Estimates for ideal, clean interfaces

R-3 MgTiO3(0001) on P-3m1 Pd3P2S8(0001) by ML-r²SCAN+rVV10 → work of separation 0.16 J/m²